{"formula": "orthorhombic Ca₃Rh₆Sn₅", "sg": "#71", "xc": "ML-r²SCAN", "interband ε2 (1.5 eV)": 22.0}
{"formula": "trigonal Ca₉La₃Nb₃ZnIr₈", "sg": "#164", "xc": "ML-r²SCAN", "interband ε2 (1.5 eV)": 18.8}
{"formula": "SrMoMnP2", "sg": "I-4m2", "xc": "ML-r²SCAN", "interband ε2 (1.5 eV)": 13.7}
{"formula": "NbIrTe5", "sg": "Cmcm", "xc": "ML-r²SCAN", "interband ε2 (1.5 eV)": 12.8}
{"formula": "tetragonal CaAu₉Al₂", "sg": "#141", "xc": "ML-r²SCAN", "interband ε2 (1.5 eV)": 17.5}
{"formula": "trigonal La₂Sc₄Zn₃Rh₁₈", "sg": "#164", "xc": "ML-r²SCAN", "interband ε2 (1.5 eV)": 39.6}
{"formula": "monoclinic Pt₄ZnSi₃", "sg": "#6", "xc": "ML-r²SCAN", "interband ε2 (1.5 eV)": 11.8}
{"formula": "rhombohedral Y₅Al₈FeSi₂Ag₄", "sg": "#166", "xc": "ML-r²SCAN", "interband ε2 (1.5 eV)": 24.0}
{"formula": "SrRhAlN", "sg": "P4/nmm", "xc": "ML-r²SCAN", "interband ε2 (1.5 eV)": 9.3}
{"formula": "cubic ScCuIn₃", "sg": "#221", "xc": "ML-r²SCAN", "interband ε2 (1.5 eV)": 36.2}
{"formula": "orthorhombic Zn₃GaTe₂", "sg": "#65", "xc": "ML-r²SCAN", "interband ε2 (1.5 eV)": 14.1}
{"formula": "cubic ScPdAg₄", "sg": "#216", "xc": "ML-r²SCAN", "interband ε2 (1.5 eV)": 16.7}
{"formula": "InMgO", "sg": "P4/nmm", "xc": "ML-r²SCAN", "interband ε2 (1.5 eV)": 4.78}
{"formula": "Hf4AlSnN2", "sg": "P-6m2", "xc": "ML-r²SCAN", "interband ε2 (1.5 eV)": 21.2}
{"formula": "hexagonal CaLa₆Sb₁₂Ru₁₉Au₂", "sg": "#189", "xc": "ML-r²SCAN", "interband ε2 (1.5 eV)": 24.2}
{"formula": "YNiAl3", "sg": "Cmcm", "xc": "ML-r²SCAN", "interband ε2 (1.5 eV)": 19.8}